{"formula": "Cs2AgF3", "sg": "C2/c", "xc": "ML-r2SCAN", "shear wave velocity [km/s]": 1.3}
{"formula": "Na2MgW2O8", "sg": "Pmmm", "xc": "ML-r2SCAN+U", "shear wave velocity [km/s]": 2.3}
{"formula": "Ir3Al", "sg": "P4/mmm", "xc": "ML-r2SCAN", "shear wave velocity [km/s]": 3.0}
{"formula": "Y2W2GeSi", "sg": "P4mm", "xc": "ML-r2SCAN", "shear wave velocity [km/s]": 2.7}
{"formula": "Sr2ZnGe3", "sg": "Pmm2", "xc": "ML-r2SCAN", "shear wave velocity [km/s]": 2.6}
{"formula": "ScSb7W2C3", "sg": "Pmma", "xc": "ML-r2SCAN", "shear wave velocity [km/s]": 2.3}
{"formula": "Sc3S2Sb4", "sg": "C2/m", "xc": "ML-r2SCAN+rVV10", "shear wave velocity [km/s]": 2.3}
{"formula": "KBeI3", "sg": "C2/c", "xc": "ML-r2SCAN+rVV10", "shear wave velocity [km/s]": 1.12}
{"formula": "Tb6PtI10", "sg": "P-1", "xc": "ML-r2SCAN+rVV10", "shear wave velocity [km/s]": 1.5}
{"formula": "Mg3Sc8Zn3Sb6C17", "sg": "P4/mmm", "xc": "ML-r2SCAN", "shear wave velocity [km/s]": 3.9}
{"formula": "BaMgO2", "sg": "P3121", "xc": "ML-r2SCAN", "shear wave velocity [km/s]": 3.0}
{"formula": "Li4Ag2Sn3Se9", "sg": "P31", "xc": "ML-r2SCAN", "shear wave velocity [km/s]": 1.6}
{"formula": "Cu2MnPt", "sg": "P4/mmm", "xc": "ML-r2SCAN", "shear wave velocity [km/s]": 2.4}
{"formula": "Ga3O4", "sg": "I41/amd", "xc": "ML-r2SCAN+U", "shear wave velocity [km/s]": 3.2}
{"formula": "Ca2Cu4Ga3Sn", "sg": "P-4m2", "xc": "ML-r2SCAN", "shear wave velocity [km/s]": 2.2}
{"formula": "AgSiTaO5", "sg": "C2/c", "xc": "ML-r2SCAN", "shear wave velocity [km/s]": 2.7}
{"formula": "MgHf2V", "sg": "Pmm2", "xc": "ML-r2SCAN", "shear wave velocity [km/s]": 2.2}
{"formula": "Ba4Zn3In", "sg": "I4/mmm", "xc": "ML-r2SCAN", "shear wave velocity [km/s]": 1.7}
{"formula": "Cu3O4F2", "sg": "Pc", "xc": "ML-r2SCAN+U", "shear wave velocity [km/s]": 2.8}
{"formula": "Mo4GaC2P", "sg": "P-6m2", "xc": "ML-r2SCAN", "shear wave velocity [km/s]": 3.8}
{"formula": "Ti4SnC2Sb", "sg": "P-6m2", "xc": "ML-r2SCAN", "shear wave velocity [km/s]": 3.6}
{"formula": "SrSmMnO4", "sg": "I4mm", "xc": "ML-r2SCAN+U", "shear wave velocity [km/s]": 3.4}
{"formula": "CaNiLi2", "sg": "Pm", "xc": "ML-r2SCAN", "shear wave velocity [km/s]": 2.3}
{"formula": "Sn2Bi2Sb2Te5O5", "sg": "P-1", "xc": "ML-r2SCAN+rVV10", "shear wave velocity [km/s]": 1.6}